## barium trisulfide (P2_12_12, #18), neutral vacant S site (VS), S-rich
ML-r2SCAN+rVV10 results
energy of formation: 0.49 eV

## BaY2Si2S8 (Cc, #9), neutral vacant S site (VS), S-rich
ML-r2SCAN+rVV10 results
energy of formation: 2.56 eV

## La2Cu2O5 (Pmmn), neutral O vacancy, O-rich
ML-r2SCAN results
energy of formation: 2.30 eV

## Hf3Nb21C8 (I4/mcm), neutral C vacancy, C-rich
ML-r2SCAN results
energy of formation: 2.42 eV

## Ta6Y7 (R-3m, #166), neutral vacant Ta site (VTa), Ta-rich
ML-r2SCAN results
energy of formation: 1.61 eV

## RbSr3Ir6O19 (P2_1, #4), neutral vacant O site (VO), O-rich
ML-r2SCAN results
energy of formation: 0.38 eV

## Ti3O3N2 (Cmcm, #63), neutral vacant N site (VN), N-rich
ML-r2SCAN results
energy of formation: 2.85 eV

## C4H8GeO8 (P2_1/c, #14), neutral vacant O site (VO), O-rich
ML-r2SCAN results
energy of formation: 2.96 eV

## GaMo3S4 (P-1, #2), neutral vacant Ga site (VGa), Ga-rich
ML-r2SCAN results
energy of formation: 0.71 eV

## ZrGe3O8 (P3_121, #152), neutral vacant O site (VO), O-rich
ML-HSE06 results
energy of formation: 3.26 eV

## AlB7As4P4 (I-42d), neutral As vacancy, As-rich
ML-r2SCAN results
energy of formation: 4.70 eV

## FrRb2CeSnSbS6 (P-1), neutral S vacancy, S-rich
ML-r2SCAN results
energy of formation: 1.56 eV

## MgPd5Te (P4/mmm, #123), neutral vacant Pd site (VPd), Pd-rich
ML-r2SCAN results
energy of formation: 0.97 eV

## Zn2PdAs (Pnma, #62), neutral vacant Pd site (VPd), Pd-rich
ML-r2SCAN results
energy of formation: 1.37 eV

## ZnRh2O4 (Fd-3m), neutral Rh vacancy, Rh-rich
ML-r2SCAN results
energy of formation: 2.56 eV

## KPrMo2O8 (I-4, #82), neutral vacant K site (VK), K-rich
ML-r2SCAN results
energy of formation: 6.14 eV

## Au2ScCrS4 (C2/c, #15), neutral vacant Au site (VAu), Au-rich
ML-r2SCAN results
energy of formation: 0.76 eV

## V3Ru4Cu (R-3m, #166), neutral vacant Ru site (Va_{Ru}), Ru-rich
ML-r2SCAN results
energy of formation: 2.21 eV

## InGeS3 (P-31m, #162), neutral vacant S site (VS), S-rich
ML-r2SCAN+rVV10 results
energy of formation: 1.77 eV

## La2Fe2O7 (Fd-3m, #227), neutral vacant O site (VO), O-rich
ML-r2SCAN results
energy of formation: 0.64 eV

## La3RuSb (Pnma, #62), neutral vacant La site (VLa), La-rich
ML-r2SCAN results
energy of formation: 2.07 eV

## K4HfS4 (P4_2/nmc, #137), neutral vacant S site (VS), S-rich
ML-r2SCAN+rVV10 results
energy of formation: 4.77 eV

## Mg2TiZn6 (P6/mmm, #191), neutral vacant Zn site (VZn), Zn-rich
ML-r2SCAN results
energy of formation: 0.76 eV

## Cs20Li2Au8GeNb8MoTe40 (C2, #5), neutral vacant Au site (VAu), Au-rich
ML-r2SCAN results
energy of formation: 1.07 eV